Estimates from a network trained on simulations

With ML-r2SCAN meta-GGA, we obtain for 6H-SiC(000-1) with a Mg2Au overlayer an interface energy of 1.7 J/m2.
Calculations on GaSb(110) with a TiCu2Al overlayer with ML-r2SCAN meta-GGA yield an interface energy of 0.9 J/m2.
With ML-r2SCAN meta-GGA, we obtain for Ge(110) with an YB12 overlayer an interface energy of 1.5 J/m2.
With ML-r2SCAN meta-GGA, we obtain for GaN(10-10) with a BaGe overlayer an interface energy of 1.1 J/m2.
Calculations on RhO2 on InGaP2(001) with ML-r2SCAN meta-GGA yield an interface energy of -3.2 J/m2.
With ML-r2SCAN meta-GGA, we obtain for Ga2AsP(001) with a CoSn2 overlayer an interface energy of 0.8 J/m2.
Calculations on Y5Ge3 on SiGe(110) with ML-r2SCAN meta-GGA yield an interface energy of 0.2 J/m2.
Calculations on Si(110) with a TiSb2 overlayer with ML-r2SCAN meta-GGA yield an interface energy of 1.0 J/m2.
Calculations on AlP(110) with a TaPd3 overlayer with ML-r2SCAN meta-GGA yield an interface energy of 0.8 J/m2.
Calculations on ZnO(10-10) with an YAg overlayer with ML-r2SCAN meta-GGA yield an interface energy of -4.5 J/m2.
With ML-r2SCAN meta-GGA, we obtain for c-BN(001) with a ZrB2 overlayer an interface energy of 4.1 J/m2.
With ML-r2SCAN meta-GGA, we obtain for CuAl2 on H-terminated diamond(111) an interface energy of 0.3 J/m2.
Calculations on diamond(110) with a Hf2Ga3 overlayer with ML-r2SCAN meta-GGA yield an interface energy of 3.5 J/m2.
Calculations on diamond(100) with a NbGe2 overlayer with ML-r2SCAN meta-GGA yield an interface energy of 4.3 J/m2.
With ML-r2SCAN meta-GGA, we obtain for Ti2N on AlSb(110) an interface energy of 1.2 J/m2.
With ML-r2SCAN meta-GGA, we obtain for β-Ga2O3(100) with a Hf3Si2 overlayer an interface energy of -2.3 J/m2.
Calculations on GaSb(100) with a ZrN overlayer with ML-r2SCAN meta-GGA yield an interface energy of 1.3 J/m2.
Calculations on H-terminated diamond(110) with an Ir2Si overlayer with ML-r2SCAN meta-GGA yield an interface energy of 0.9 J/m2.
With ML-r2SCAN meta-GGA, we obtain for ZnSe(110) with a ScNiGa2 overlayer an interface energy of 0.1 J/m2.
With ML-r2SCAN meta-GGA, we obtain for RuGa on diamond(111) an interface energy of 3.3 J/m2.
Calculations on SrVO3 on GaN(000-1) with ML-r2SCAN meta-GGA yield an interface energy of 0.2 J/m2.
With ML-r2SCAN meta-GGA, we obtain for Nb3Pb on GaAs(001) an interface energy of 0.4 J/m2.
Calculations on 6H-SiC(000-1) with a Hf2Cu overlayer with ML-r2SCAN meta-GGA yield an interface energy of 0.9 J/m2.
With ML-r2SCAN meta-GGA, we obtain for CdS(000-1) with a LaC2 overlayer an interface energy of -1.7 J/m2.
With ML-r2SCAN meta-GGA, we obtain for WRh3 on Ga2AsP(110) an interface energy of 0.6 J/m2.
Calculations on NbIr on AlGaSb2(110) with ML-r2SCAN meta-GGA yield an interface energy of 0.7 J/m2.
With ML-r2SCAN meta-GGA, we obtain for AlN(10-10) with a TaGe2 overlayer an interface energy of 2.4 J/m2.
With ML-r2SCAN meta-GGA, we obtain for CdZnTe2(001) with a VNi2 overlayer an interface energy of 1.2 J/m2.
With ML-r2SCAN meta-GGA, we obtain for V3Ir on 4H-SiC(0001) an interface energy of 2.1 J/m2.
With ML-r2SCAN meta-GGA, we obtain for c-BN(001) with a NbPt2 overlayer an interface energy of 4.2 J/m2.
Calculations on diamond(110) with an IrSi overlayer with ML-r2SCAN meta-GGA yield an interface energy of 4.0 J/m2.
Calculations on N-terminated diamond(110) with a Zn overlayer with ML-r2SCAN meta-GGA yield an interface energy of 4.9 J/m2.